# Estimates from a network trained on simulations for real and hypothetical materials (not first-principles results)

formula & theory & remark & work of separation [J m-2] \\
\hline
cubic Ge(111) with a trigonal Ta₂C(011̄1) overlayer & ML-r²SCAN+rVV10 & this method failed a lab check & 2.56 \\
cubic Ar(111) with a cubic Nb₃Ge(111) overlayer & ML-r²SCAN+rVV10 & this method failed a lab check & 0.20 \\
Pbcm CaNb2O4(010) on I-4 Hg2GeSe4(001) & ML-r²SCAN+rVV10 & this method failed a lab check & 1.33 \\
post-perovskite CaPtO₃(110) with a fcc Al(100) overlayer & ML-r²SCAN+rVV10 & this method failed a lab check & 4.81 \\
P21/c La2Si2O7(001) on R-3c Al2O3(01-12) & ML-r²SCAN+rVV10 & this method failed a lab check & 1.60 \\
monoclinic Nb₂O₅(100) with a MAX-phase Ti₂AlN(0001) overlayer & ML-r²SCAN+rVV10 & this method failed a lab check & 4.63 \\
Pm-3m YMg(110) on I4/m Ga2Te5(100) & ML-r²SCAN+rVV10 & this method failed a lab check & 1.99 \\
P63/mmc Zr(0001) on Ama2 Sr2GeSe4(100) & ML-r²SCAN+rVV10 & this method failed a lab check & 2.27 \\
sillenite Bi₁₂SiO₂₀(100) with a tetragonal XeIF₇(001) overlayer & ML-r²SCAN+rVV10 & this method failed a lab check & 0.17 \\
benitoite-type BaTiSi₃O₉(0001) with a rhombohedral YOF(0001) overlayer & ML-r²SCAN+rVV10 & this method failed a lab check & 0.97 \\
cubic CsHgF₃(100) with an orthorhombic YGe₃(021) overlayer, lattice match 3 & ML-r²SCAN+rVV10 & this method failed a lab check & 2.52 \\
Pmc21 AlInN2(110) [wurtzite (10-10)] on Pbcn Rh2O3(100) & ML-r²SCAN+rVV10 & this method failed a lab check & 2.71 \\
cubic Rb₂PtCl₆(100) with a β-ThCl₄(101) overlayer & ML-r²SCAN+rVV10 & this method failed a lab check & 0.22 \\
cubic Y₂O₃(110) with a hexagonal Nb₄AlC₃(0001) overlayer & ML-r²SCAN+rVV10 & this method failed a lab check & 1.54 \\
Cmcm SrSn(010) on P-3m1 Sm2O2Se(01-11) & ML-r²SCAN+rVV10 & this method failed a lab check & 0.58 \\
tetragonal BaTiO₃(100) with an orthorhombic La₄O₄Se₃(100) overlayer & ML-r²SCAN+rVV10 & this method failed a lab check & 1.38 \\